ML estimates for possibly hypothetical materials

compound	symmetry	functional	formation energy [eV per atom]
Tl2HgTaSe4	P-1	ML-r²SCAN+rVV10	-0.6